Surrogate-model predictions

Within ML-predicted DFT-HSE06, a nearest-neighbor F$_{\mathrm{O}}$–Se$_{\mathrm{O}}$ pair in ordered Hf$_{0.5}$Zr$_{0.5}$O$_2$ (Pc) (an ordered alloy) (remark: shallow levels aren't counted) is found to have a (+1/−1) charge transition level above the VBM of 5.09 eV.
Within ML-predicted DFT-HSE06, a nearest-neighbor Cr$_{\mathrm{i}}$–Na$_{\mathrm{i}}$ pair in diamond cubic Si (remark: shallow levels aren't counted) is found to have a (+2/+1) charge transition level above the VBM of 0.66 eV.
Be on C's site next to interstitial N in C (Fd-3m) was studied in ML-DFT-HSE06 (remark: shallow levels aren't counted), where its (−1/−2) charge transition level above the VBM equals 5.08 eV.
Within ML-DFT-HSE06, O on Se's site next to Sb on Zn's site in zinc-blende ZnSe (F-43m) (remark: shallow levels aren't counted) is found to have a (0/−1) charge transition level above the VBM of 1.97 eV.
Within ML-predicted DFT-HSE06, Mn on Ga's site next to interstitial Li in beta-Ga2O3 (C2/m) (remark: shallow levels aren't counted) is found to have a (+3/+2) charge transition level above the VBM of 0.24 eV.
A nearest-neighbor B$_{\mathrm{Al}}$–Si$_{\mathrm{Al}}$ pair in corundum (Al$_2$O$_3$) was studied in ML-estimated DFT-HSE06 (remark: shallow levels aren't counted), where its (−1/−3) charge transition level above the VBM equals 7.51 eV.
Within ML-estimated DFT-HSE06, a nearest-neighbor Zn$_{\mathrm{Cu}}$–Li$_{\mathrm{i}}$ pair in cuprite (Cu$_2$O) (remark: shallow levels aren't counted) is found to have a (+2/+1) charge transition level above the VBM of 1 eV.
Within ML-estimated DFT-HSE06, a nearest-neighbor Al$_{\mathrm{Sn}}$–Ge$_{\mathrm{Sn}}$ pair in rutile SnO$_2$ (P4$_2$/mnm) (remark: shallow levels aren't counted) is found to have a (+1/0) charge transition level above the VBM of 0.45 eV.
Within ML-DFT-HSE06, a nearest-neighbor C$_{\mathrm{As}}$–Ga$_{\mathrm{As}}$ pair in zinc-blende GaAs (remark: shallow levels aren't counted) is found to have a (−2/−3) charge transition level above the VBM of 1.07 eV.
Within ML-estimated DFT-HSE06, a nearest-neighbor Al$_{\mathrm{Ge}}$–Ti$_{\mathrm{Ge}}$ pair in rutile GeO$_2$ (P4$_2$/mnm) (remark: shallow levels aren't counted) is found to have a (0/−1) charge transition level above the VBM of 0.28 eV.
A nearest-neighbor B$_{\mathrm{Al}}$–C$_{\mathrm{i}}$ pair in wurtzite AlN (P6$_3$mc) was studied in ML-predicted DFT-HSE06 (remark: shallow levels aren't counted), where its (0/−1) charge transition level above the VBM equals 3.91 eV.
Within ML-predicted DFT-HSE06, a nearest-neighbor Sn$_{\mathrm{Si}}$–Zr$_{\mathrm{Si}}$ pair in β-Si$_3$N$_4$ (P6$_3$/m) (remark: shallow levels aren't counted) is found to have a (0/−2) charge transition level above the VBM of 3.99 eV.